Rough figures, taken from calculations and perturbed at random.

For the pairing energy for (C_N-V_N)′ formed from C_N′ + V_N^× (positive = bound) of C on N's site next to a vacancy of N in Si2N2O (Cmc21) (remark: C_N–v_N can rearrange into a lower defect; v_N(0) can rearrange into a lower defect; v_N can rearrange into a lower defect), approximate r2SCAN yields about 0.07 eV.
The entry for F on O's site next to N on O's site in InGaZnO4 (P2/m, an ordered alloy) records the approximate PBE0 pairing energy for (F_O-N_O)^× formed from F_O^• + N_O′ (positive = bound) as 0.7 eV.
Entry for H_i-W_Hf in HfO4Zr (Pc, an ordered alloy): approximate HSE06 trap depth E_c − E_t (−/2−) = about 1.92 eV.
The trap level E_t − E_v (0/−) that approximate r2SCAN assigns to Be_Si-Be_Si in 4H-CSi (remark: Be_Si–Be_Si(0) may not be converged; Be_Si–Be_Si can rearrange into a lower defect) is about 0.32 eV.
The approximate r2SCAN+rVV10 with HSE06 band edges data give the p-type SBH for the cubic ScAl3(110)/cubic La2O3(110) contact (remark: this method failed a lab check: a barrier's change between two metals on one substrate) as about 4.41 eV.
What does approximate r2SCAN give for the segregation energy E_seg from the In0.5Ga0.5P interior of C substituting for As or P at the In0.5Ga0.5P/GaAs(001) interface (1.56×10¹⁴ per cm²)? -0.16 eV.
[approximate r2SCAN+rVV10 with HSE06 band edges] The CBO (top layer − the bottom layer) for Mg(OH)2 on MoTe2 is about 2.4 eV.
The approximate HSE06 number for the pairing energy for neutral pair from neutral constituents (positive = bound) of Te_As-N_As in cubic AsGa is 0.06 eV.
If you need the upper-bound migration barrier for 3D percolation for migration of the tin interstitial in rhombohedral FOY (charge state +4) (remark: The r2SCAN search in the smaller supercell gave a path whose top lies 0.7 eV above this path's highest saddle in that same cell; In r2SCAN a form with the displaced host atom further from the guest, or the host further rearranged, lies up to 0.1 eV below the lowest compact form; In r2SCAN the search met a form with two or more host atoms on other elements' sites, 3.7 eV under the path's top; The r2SCAN search in 96 sites also met a path whose top is at only about 2.3 eV; The lowest form's or the saddle's largest moves, in the smaller cell and then in HSE06, add up to over 0.8 Å, so HSE06's value is less sure), approximate r2SCAN gives about 4.9 eV.
The value we adopt for the approximate LDA (VASP, on a learned potential's structure) average segregation energy per defect of a Σ13(510) grain boundary in Mo with S in hole 1 is -2.67 eV.
Method: approximate r2SCAN+rVV10 with HSE06 band edges; property: CBO (top layer − the bottom layer); structure: the Sb2Te3/GeI2 vdW heterojunction; value: -0.69 eV.
We report the approximate r2SCAN migration barrier for 3D percolation for migration of the argon interstitial in diamond-cubic Si (charge state 0) as 1.03 eV.
Approximate HSE06 predicts the pairing energy for E_F = E_v + E_g/2 (positive = bound) for Mg on In's site next to O on P's site in zinc-blende InP (F-43m) to be about 1.05 eV.
Entry for Ge_Zr-Cl_O in monoclinic O2Zr (remark: Cl_O–Ge_Zr(+5) may not be converged; the host may rearrange around Cl_O–Ge_Zr(+5)): approximate HSE06 metastable trap depth E_c − E_t (5+/4+) = about 4.28 eV.
For the energy of segregation from the silicon interior to the interface of In in place of Ge or Si at the interface of Si0.75Ge0.25 on Si(110) (0.6×10¹⁴ per cm²) (remark: the alloy is an ordered stand-in), approximate r2SCAN yields -0.13 eV.
For Zn_Ge or Zn_Si at the Ge/Si(001) interface (1.69×10¹⁴ per cm²), approximate HSE06 gives the energy of segregation from the germanium interior to the interface as 0.2 eV.
The approximate HSE06 functional places the pairing energy for neutral pair from neutral constituents (positive = bound) for V_Zn-Ag_Zn in zinc blende SZn (F-43m) (remark: the host may rearrange around Ag_Zn–v_Zn(0); Ag_Zn–v_Zn can rearrange into a lower defect) at about 0.42 eV.
Density functional theory with approximate HSE06 with spin–orbit coupling puts the VBO (first layer − the second layer) for In0.4375Ga0.5625Sb/InAs on InAs(110) at 0.87 eV.
